## CeThN3H [P3m1]
ML-GW (G0W0@r²SCAN) results
estimated electronic band gap: 2.26 eV

## ScAl5 [P-62m], (10-11) face
an ML model of the study of adsorption in HSE06 (starting from r²SCAN's structures) results
HSE06 ΔE_ads(H): -0.28 eV